About these data: all values are estimated by a machine-learned model of the named method and are neither calculated nor measured. Some random noise has been added.

In ML-HSE06, the pairing energy (isolated defects minus complex) for neutral defects associated with a vacancy of B next to interstitial Mo in cubic BAs (F-43m) is 3.44 eV.
Q: What is the ML-HSE06 binding energy (positive if they attract) (between neutral defects) for the (S_{i}–La_{Zn}) defect complex in wurtzite ZnO (P63mc, no. 186)? A: 2.00 eV.
Note that the ML-HSE06 binding energy (positive if they attract) (between neutral defects) for the Cl_{P}–C_{In} pair in InP is about 1.2 eV.
Q: What is the ML-HSE06 binding energy (positive if they attract) (between neutral defects) for vanadium replacing Zr complexed with a S interstitial in monoclinic ZrO<sub>2</sub> (P2<sub>1</sub>/c)? A: 4.3 eV.
ML-HSE06 | As_Ca-Au_Ca in fluorite CaF2 | Eb (neutral pair from neutral constituents, energy released on pairing) | 5.9 eV
Modelling a B-for-Sc substitution adjacent to Zn in an interstitial position (B$_\text{Sc}$–Zn$_\text{i}$) in cubic scandium oxide with ML-HSE06, one finds that the binding energy of the complex (neutral defects, isolated defects minus complex) is 2.7 eV.
ML-HSE06 puts the binding energy Eb (neutral pair from neutral constituents, energy cost of separating the pair) for the Mn_Ti-Ni_Ti complex in anatase TiO₂ at about 0.80 eV.
The binding energy E_b (positive if bound) for neutral defects obtained with ML-HSE06 for the Co_i–Hf_i center in dicopper oxide (Pn-3m, cubic) is 1.5 eV.
Result for $\mathrm{Ag_{Ti}}$–$\mathrm{Au_{i}}$ in anatase titanium dioxide, ML-HSE06 level, E$_{bind}$ for neutral pair from neutral constituents (positive = bound): 2.0 eV.
With exchange and correlation described by ML-HSE06, the E_b for neutral pair from neutral constituents (isolated defects minus complex) for the (Mo_{Ti}–F_{i}) defect complex in tetragonal SrTiO3 (I4/mcm) is about 1.6 eV.
